Estimates, from a fitted model

Columns: ML-estimated highest phonon frequency [wavenumbers]; ML-estimated heat of formation [eV/atom]; ML-estimated melting point T_m [K]; ML-estimated mean atomic volume [Å³]; ML-estimated bulk modulus [GPa]
PrP5: 491, -0.67, 1283, 21.2, 51
Ag₂Cs₇La₈F₆: 217, -1.60, 902, 38.8, 15
Bi₅Fe₄O₁₃: 621, -1.46, 1304, 13.09, 100
Y2Ba2TiO7: 721, -3.59, 2241, 14.92, 120
TbGa3B4O12: 1346, -2.72, 1539, 9.54, 180
Cr₂NaCs₃O₈: 931, -2.10, 1105, 19.13, 28
Al₂As: 372, -0.28, 1148, 19.25, 69
Ba2CuO3: 495, -2.25, 1805, 17.09, 100